Values estimated by a neural network:

[ML-r2SCAN+rVV10] triclinic S16H14N4O5 [P-1, No. 2]: E_CB2 − E_CB1 = 0.0 eV
[ML-r2SCAN+rVV10] tetragonal Rb2CdBr4 [I4/mmm, No. 139]: E_CB2 − E_CB1 = 2.5 eV
[ML-r2SCAN] K3TiOF5 [I4mm]: E_CB2 − E_CB1 = 0.3 eV
[ML-r2SCAN] monoclinic Ca2NbAlSe3S3 [P21, No. 4]: E_CB2 − E_CB1 = 0.1 eV
[ML-r2SCAN+rVV10] tetragonal ordered GeTe0.2Se0.8 [I4, No. 79]: E_CB2 − E_CB1 = 0.2 eV
[ML-r2SCAN+rVV10] monoclinic Ac6Hf5Mg3S23 [P21/c, No. 14]: E_CB2 − E_CB1 = 0.0 eV
[ML-r2SCAN+rVV10] Mg2BeSiAg2Se5O [P-421m]: E_CB2 − E_CB1 = 0.9 eV
[ML-r2SCAN] monoclinic AsTaO2(TeO3)2 [P21/m, No. 11]: E_CB2 − E_CB1 = 0.1 eV
[ML-r2SCAN] orthorhombic ThP4S2N6 [Imm2, No. 44]: E_CB2 − E_CB1 = 0.1 eV
[ML-r2SCAN] monoclinic TaVO5 [Cc, No. 9]: E_CB2 − E_CB1 = 0.2 eV
[ML-r2SCAN] tetragonal Cu2WTe4 [I-42m, No. 121]: E_CB2 − E_CB1 = 0.1 eV
[ML-r2SCAN] monoclinic AgAlTeSe [Cc, No. 9]: E_CB2 − E_CB1 = 0.9 eV
[ML-r2SCAN+rVV10] monoclinic C14H8ClVN4 [P2/c, No. 13]: E_CB2 − E_CB1 = 0.0 eV
[ML-r2SCAN+rVV10] Tl6SCl4 [P4/mnc]: E_CB2 − E_CB1 = 0.2 eV
[ML-r2SCAN] rhombohedral Rb2Sr(SeO3)2 [R-3m, No. 166]: E_CB2 − E_CB1 = 0.2 eV
[ML-r2SCAN+rVV10] monoclinic LiAlPb3I6Br4 [P21/m, No. 11]: E_CB2 − E_CB1 = 0.2 eV
[ML-r2SCAN] Na2ScInS4 [P2/m]: E_CB2 − E_CB1 = 0.7 eV
[ML-r2SCAN+rVV10] rhombohedral K2TlAg3Sb2Cl12 [R-3, No. 148]: E_CB2 − E_CB1 = 0.1 eV
[ML-r2SCAN] monoclinic RbK3Sb2O5 [Cm, No. 8]: E_CB2 − E_CB1 = 0.4 eV
[ML-r2SCAN] tetragonal SrSiAs2 [I-42d, No. 122]: E_CB2 − E_CB1 = 0.5 eV
[ML-r2SCAN+rVV10] trigonal K7Al2GaH2Br12 [P-3m1, No. 164]: E_CB2 − E_CB1 = 0.4 eV
[ML-r2SCAN+rVV10] (C2H5)4(As4O12) [P-1]: E_CB2 − E_CB1 = 0.2 eV
[ML-r2SCAN+rVV10] tetragonal Cs2Sb9MoI2O17 [P4/n, No. 85]: E_CB2 − E_CB1 = 0.1 eV
[ML-r2SCAN+rVV10] monoclinic CsSBr3 [P21, No. 4]: E_CB2 − E_CB1 = 0.1 eV